Estimates for ideal, clean interfaces

compound	method	remark	work of separation [J/m²]
hexagonal Ti3Se4 (10-10)/cubic GaSb (110) interface	ML-r2SCAN+rVV10	this method failed a lab check: work of separation	0.9
Nb (110)/MoN (10−10) interface	ML-r2SCAN+rVV10	this method has passed no lab check, and failed one on pairs that react	4.2
cubic LaH2 (111)/hexagonal Mo2GaC (0001) interface	ML-r2SCAN+rVV10	-	2.6
tetragonal WSi2 (001)/orthorhombic Ba2ZnBi2 (010) interface	ML-r2SCAN+rVV10	this method failed a lab check: work of separation	1.2
orthorhombic BaNb2O6 (010)/cubic Cu3VS4 (110) interface	ML-r2SCAN+rVV10	-	0.7
NiAl (110)/B-terminated MoB2 (0001) interface	ML-r2SCAN+rVV10	this method has passed no lab check, and failed one on pairs that react	3.3
cubic FeNi3 (111)/hexagonal Mg (0001) interface	ML-r2SCAN+rVV10	-	2.8
trigonal Li2ZrF6 (10-10)/tetragonal PtS (110) interface	ML-r2SCAN+rVV10	-	0.3
I-4 Ni3P(110) on Fm-3m LaSe(100)	ML-r2SCAN+rVV10	-	1.9
P-6m2 WC(11-20) on Fm-3m Pt(111)	ML-r2SCAN+rVV10	-	5.3
P21/m HfSe3(10-1) on Pnma Sr3GeO(100)	ML-r2SCAN+rVV10	-	1.6
cubic YP (100)/tetragonal ZrH2 (101) interface	ML-r2SCAN+rVV10	-	1.3
cubic ScPt (111)/cubic Cu3Au (111) interface	ML-r2SCAN+rVV10	-	2.9
RuAl(110) on BaO-ended BaSnO3(001) (cubic perovskite structure)	ML-r2SCAN+rVV10	this method failed a lab check: a work of adhesion's change between two substrates	0.7
orthorhombic CsCuO (010)/trigonal CaMg2Bi2 (10-11) interface	ML-r2SCAN+rVV10	-	0.5
orthorhombic RuSb2 (010)/cubic KZnF3 (100) interface	ML-r2SCAN+rVV10	-	0.5
Sn(100) on Sc2Si2O7(110) (thortveitite structure)	ML-r2SCAN+rVV10	this method failed a lab check: a work of adhesion's change between two substrates	0.4
orthorhombic ZrGe2 (021)/cubic PrHg (110) interface	ML-r2SCAN+rVV10	-	2
hexagonal Ti2AlC (0001)/monoclinic ScNbO4 (110) interface	ML-r2SCAN+rVV10	this method failed a lab check: work of separation	2.7
hexagonal WB2 (0001)/orthorhombic BaCu4S3 (010) interface	ML-r2SCAN+rVV10	this method failed a lab check: work of separation	0.7
cubic NiMnSb (110)/cubic ScNi2 (100) interface	ML-r2SCAN+rVV10	-	3.1
hexagonal NbB2 (10-11)/monoclinic BaBiO3 (010) interface	ML-r2SCAN+rVV10	this method failed a lab check: work of separation	2.6
P-6m2 MoP(0001) on Fm-3m HfC(100)	ML-r2SCAN+rVV10	-	3.9
cubic NaF (100)/tetragonal LiOH (001) interface	ML-r2SCAN+rVV10	-	0.4